Estimates for ideal, clean interfaces

[ML-estimated r2SCAN+rVV10] hexagonal NdGa₂(0001) covered by orthorhombic titanium monosilicide (001): W_sep = 2.58 J/m²
[ML-estimated r2SCAN+rVV10] cubic aluminum phosphide (110) covered by rhombohedral thorium(IV) nitride (01-15): W_sep = 1.42 J/m²